Predictions of a model fitted to DFT for materials that may not exist (not simulated directly).

Crystal  Space group  System  Method  Remark  (0/1-) charge transition level above the VBM [eV]
Si (elemental silicon)  #227  substitutional aluminum atom  ML-DFT-HSE06  further charges may be stable  0.06
Cu2CdSiTe4  I-42m  Cr on Si's site  ML-r2SCAN+rVV10 with HSE06 band edges  further charges may be stable  0.68
GeSnSe  #52  tin vacancy  ML-DFT-HSE06  further charges may be stable  0.46
CaCdHf2O6  #15  cadmium-on-calcium antisite  ML-r2SCAN with HSE06 band edges  further charges may be stable  4.76
InAl2Te3  #12  tellurium vacancy  ML-DD-RSH-CAM  further charges may be stable  1.49
CdBeSe2  P-4m2  Se on Cd's site  ML-r2SCAN+rVV10 with HSE06 band edges  further charges may be stable  1.72
ordered PbZr0.5Ti0.5O3  #160  substitutional gadolinium on the titanium site  ML-r2SCAN with HSE06 band edges  further charges may be stable; 4f levels left out  0.33
YLiSe2  #19  selenium self-interstitial  ML-r2SCAN with HSE06 band edges  further charges may be stable  2.06
ThTc2O6  Pnma  N on O's site  ML-DFT-HSE06  further charges may be stable  1.15
SrTlGaO4  P212121  Mn on Ga's site  ML-r2SCAN with HSE06 band edges  further charges may be stable  2.52
SrTeSe2  #6  substitutional arsenic on the selenium site  ML-r2SCAN+rVV10 with HSE06 band edges  further charges may be stable  0.17
MgLa2Te4  #82  lanthanum self-interstitial  ML-r2SCAN+rVV10 with HSE06 band edges  further charges may be stable  1.90